# Estimates from a network trained on simulations (not first-principles results)

At the ML-r2SCAN+rVV10 with HSE06 band edges level, monolayer MoS2 on Co(0001) (remark: this method failed a lab check) shows a barrier height ΦBn of 0.68 eV.

At the ML-r2SCAN meta-GGA level, cubic Au2Ga3Al(221) surface (Pn-3m, cubic) shows a surface energy per unit area of 0.98 J m⁻².

At the ML-r2SCAN+rVV10 with HSE06 band edges level, the Sr4As2O(001)/hexagonal BN(0001) interface shows a VBM of Sr4As2O relative to BN of 3.39 eV.

According to ML-r2SCAN meta-GGA, orthorhombic KLa2HO3 (Pmn21, orthorhombic) has a static k value of 18.0.

At the ML-r2SCAN+rVV10 level, Mo5Si3(100) on Ge(110) (remark: this method failed a lab check) shows a work of separation of 2.84 J m⁻².

According to ML-r2SCAN meta-GGA, N and H on each other's sites in C7H11NO5 (P-1) (charge: 0) has a site-exchange energy for two neighboring atoms of 0.67 eV.

According to ML-r2SCAN+rVV10, a-(ZrO2)0.373(WO3)0.305(Ta2O5)0.13(HfO2)0.192 (remark: a learned potential made the glass) has a Young's modulus E of 82 GPa.

At the ML-r2SCAN+rVV10 level, orthorhombic Sn(OH)Br (Pnma, orthorhombic) shows a hole effective mass of 1.29 m₀.

According to ML-r2SCAN meta-GGA, monoclinic Si19Pt3Al8(010) surface (Cm, monoclinic) has a surface energy per unit area of 1.25 J m⁻².

At the ML-r2SCAN meta-GGA level, a solid solution of magnesium in tungsten at a temperature of 600 K shows a ΔG_seg (bulk → GB) of -0.77 eV.

According to ML-r2SCAN, from the Fermi surface, orthorhombic YSi5 (Immm, orthorhombic) has an average plasma frequency of 5.59 eV.

At the ML-r2SCAN meta-GGA level, tetragonal CaAg2TiS4 (I-42m, tetragonal) shows a predicted energy gap of 1.42 eV.

At the ML model of a dielectric-dependent hybrid with spin–orbit coupling level, the AgNbO3–PbTixGe1−xO3 (x = 0.5) heterointerface grown on Sr0.5Pb0.5Sn0.75Ti0.25O3(001) (remark: this method failed a lab check) shows a VBM of AgNbO3 relative to PbTi0.5Ge0.5O3 of -0.15 eV.

According to ML-r2SCAN meta-GGA, orthorhombic InHf5Se4(010) surface (Immm, orthorhombic) has a workfunction of 3.58 eV.

According to ML-r2SCAN meta-GGA, triclinic C16H14N2O4 (P-1, triclinic) has a static k value of 4.24.

At the ML-r2SCAN+rVV10 level, Cd(0001) in contact with TiSi2(001) (C49 type) (remark: this method failed a lab check) shows a work of separation of 1.34 J m⁻².

At the ML-r2SCAN+U level, Sr3Fe2O4Cl2 (I4/mmm) (at 300 K) shows a lattice thermal conductivity κl in the absence of isotopic disorder of 3.4 W/m·K.

According to ML-r2SCAN meta-GGA, monoclinic Lu4Te4IBr3O16 (C2/c, monoclinic) has a predicted energy gap of 2.62 eV.

At the ML-r2SCAN+rVV10 level, orthorhombic Tm2ZrS5 (Pnma, orthorhombic) shows a hole effective mass of 0.70 m₀.

According to ML-r2SCAN+rVV10, a-(TiO2)0.638(HfO2)0.259(Al2O3)0.081(SiO2)0.022 (remark: a learned potential made the glass) has a Young's modulus E of 133 GPa.

At the ML-HSE06 with spin–orbit coupling level, the In0.4375Ga0.5625As0.5625P0.4375–AlAs1−xPx (x = 0.5) heterointerface grown on GaP0.875Sb0.125(001) (remark: this method failed a lab check) shows a VBM of In0.4375Ga0.5625As0.5625P0.4375 relative to AlAs0.5P0.5 of 0.80 eV.

At the ML-HSE06 with spin–orbit coupling level, the In0.3125Ga0.6875As0.4375P0.5625–In0.125Al0.5625Ga0.3125As heterointerface grown on GaSb(001) (remark: this method failed a lab check) shows a CBM of In0.125Al0.5625Ga0.3125As relative to In0.3125Ga0.6875As0.4375P0.5625 of 0.40 eV.

At the ML-r2SCAN+rVV10 with HSE06 band edges level, Re(0001) in contact with matlockite-type BiOCl(001) shows a barrier height ΦBn of -0.06 eV.

At the ML-r2SCAN meta-GGA level, monoclinic RbSeO2F (P21/m, monoclinic) shows an electronic dielectric constant of 2.49.